| crystal | space group | system | theory | result |
|---|---|---|---|---|
| MgMn₄O₅ | Cmc2₁ | neutral vacancy on the O sublattice (V_{O}), at the O-rich extreme | ML-r2SCAN | defect formation energy 5.0 eV |
| ordered In₀.₅Ga₀.₅Br₂ | P4̄3m | - | ML-r2SCAN+rVV10 | estimated band gap 3.3 eV |
| CaIn2SiSeS3 | P1 | - | ML-HSE06 | electronic permittivity 7.4 |
| Y₂Sc₂Al₈Ag₆PdAu | P4̄m2 | - | ML-r2SCAN | shear modulus 44 GPa |